Estimates, from a fitted model

For each compound: ML-estimated second-order elastic constant C44 [GPa]; ML-estimated formation enthalpy [eV/atom]; ML-estimated modulus of elasticity [GPa]; ML-estimated mean atomic volume [Å³]; ML-estimated bulk modulus B [GPa]
Rb9Y3MoF22O 13 -3.39 37.8 18.9 29
Mn0.15Zn0.85 55 -0.05 131 15.0 90
AlFeTe 37 -0.31 96 19.9 63
CsTb3CdH12 18 -0.46 59 13.3 35
GaP0.2As0.8O4 30 -1.94 61 13.4 43
MnCrSi 120 -0.36 267 12.0 160